# Properties predicted by machine learning for known or invented materials (not calculations)

Compound  Space group  Functional  Estimated band gap [eV]
GaZr4S8  I4mm  ML-HSE06 hybrid DFT  0.00
Sc3Ru4P4  Pm  ML-HSE06 hybrid DFT  0.00
AgSn6Ge24MoTe32  P1  ML-HSE06 hybrid DFT  0.23
MgCd2Sb6  I4122  ML-GW (G0W0 from HSE06)  0.77
Mn6OCl11  Amm2  ML-HSE06 hybrid DFT  1.09
Sn8Te2Pb7Se14  R-3m  ML-HSE06 hybrid DFT  0.28
Rb4Tl2AgSe2Br7  C2/c  ML-HSE06 hybrid DFT  1.63
AuSiNS  C2/c  ML-HSE06 hybrid DFT  2.09
copper metaborate CuB2O4  -  ML-HSE06 hybrid DFT  3.89
Mg3TeO6  P21/c  ML-HSE06 hybrid DFT  5.16
NaYSi2O6  C2/c  ML-GW (G0W0 from HSE06)  8.65
MnMgGa2  Fm-3m  ML-HSE06 hybrid DFT  0.00
Na3LiCe2Te7S2  P42  ML-HSE06 hybrid DFT  0.09
LiYMgWN4  I-4  ML-HSE06 hybrid DFT  3.51
NaMn2BiF8  Cmmm  ML-HSE06 hybrid DFT  4.49
Sc4Ta4F27  I4/mmm  ML-HSE06 hybrid DFT  0.23